{"formula": "D03 LaMg3(111) on top of rhombohedral CaPdF6(01-12)", "xc": "ML-r2SCAN+rVV10 with HSE06 band edges", "remark": "this method failed a lab check", "electron barrier height [eV]": 0.93}
{"formula": "tetragonal Zr3Te(100) on top of SnSe(100) (Pnma)", "xc": "ML-r2SCAN+rVV10 with HSE06 band edges", "remark": "this method failed a lab check", "electron barrier height [eV]": 0.14}